Machine-learning estimates, not calculations

Within ML-estimated r2SCAN+rVV10, PtTe$_{2}$(0001) [P$\bar{3}$m1] on Ir$_{4}$Si$_{5}$(10$\bar{1}$) [P2$_{1}$/m] is found to have an ideal work of separation (W$_{sep}$) of 1.07 J/m^2.
Ac(100) [Fm$\bar{3}$m] on Ta(111) [Im$\bar{3}$m] was studied in ML-estimated r2SCAN+rVV10, where its ideal work of separation (W$_{sep}$) equals 2.85 J/m^2.
PdHg(110) [P4/mmm] on Ni$_{3}$P(101) [I$\bar{4}$] was studied in ML-estimated r2SCAN+rVV10, where its ideal work of separation (W$_{sep}$) equals 2.51 J/m^2.
Co$_{2}$B(211) [I4/mcm] on Hf(10$\bar{1}$0) [P6$_{3}$/mmc] was studied in ML-estimated r2SCAN+rVV10, where its ideal work of separation (W$_{sep}$) equals 4.68 J/m^2.
BeAl$_{2}$O$_{4}$(101) [Pnma] on NaMgF$_{3}$(010) [Pnma] was studied in ML-estimated r2SCAN+rVV10, where its ideal work of separation (W$_{sep}$) equals 1.94 J/m^2.
Bi$_{2}$Sn$_{2}$O$_{7}$(110) [Fd$\bar{3}$m] on Ca$_{2}$Nb$_{2}$O$_{7}$(110) [Fd$\bar{3}$m] was studied in ML-estimated r2SCAN+rVV10, where its ideal work of separation (W$_{sep}$) equals 2.54 J/m^2.
PtCoO$_{2}$(0001) [R$\bar{3}$m] on RbSmS$_{2}$(10$\bar{1}$1) [R$\bar{3}$m] was studied in ML-estimated r2SCAN+rVV10 (remark: this method failed a lab check: work of separation), where its ideal work of separation (W$_{sep}$) equals 1.97 J/m^2.
P4/mbm V3B2(100) on R-3 La4Ti3O12(01-12) was studied in ML-estimated r2SCAN+rVV10 (remark: this method failed a lab check: work of separation), where its ideal work of separation (W$_{sep}$) equals 2.37 J/m^2.